{"compound": "MnIn6Co5", "space_group": "No. 65", "method": "ML-r2SCAN meta-GGA", "shear modulus [GPa]": 51}
{"compound": "U2OsC2", "space_group": "No. 139", "method": "ML-r2SCAN meta-GGA", "shear modulus [GPa]": 64}
{"compound": "HfV3", "space_group": "Fm-3m", "method": "ML-DFT-LDA", "shear modulus [GPa]": 32}
{"compound": "LiTbCu2P2", "space_group": "No. 164", "method": "ML-r2SCAN meta-GGA", "shear modulus [GPa]": 64}
{"compound": "Hf5Sn2", "space_group": "C2/m", "method": "ML-r2SCAN meta-GGA", "shear modulus [GPa]": 50}
{"compound": "NbVGaC", "space_group": "No. 186", "method": "ML-r2SCAN meta-GGA", "shear modulus [GPa]": 119}
{"compound": "Hf6W3Mo2Pt6Zn", "space_group": "No. 166", "method": "ML-r2SCAN meta-GGA", "shear modulus [GPa]": 94}
{"compound": "Mg2CuAgSe2", "space_group": "I-4c2", "method": "ML-r2SCAN+rVV10", "shear modulus [GPa]": 18}
{"compound": "Zn8Hf7GeN16", "space_group": "P1", "method": "ML-DFT (PBEsol)", "shear modulus [GPa]": 57}
{"compound": "CuNi3O6", "space_group": "No. 146", "method": "ML-r2SCAN meta-GGA", "shear modulus [GPa]": 89}
{"compound": "ZnScGaO4", "space_group": "No. 91", "method": "ML-r2SCAN meta-GGA", "shear modulus [GPa]": 78}
{"compound": "Ti2Nb2CuRh", "space_group": "No. 71", "method": "ML-r2SCAN meta-GGA", "shear modulus [GPa]": 59}